| Crystal | Functional | Interface energy E_int [J m-2] |
|---|---|---|
| ZrGe₂/AlGaN₂(0001) contact | ML-r2SCAN | 1.13 |
| RuO₂/AlGaSb₂(110) contact | ML-r2SCAN | -4.21 |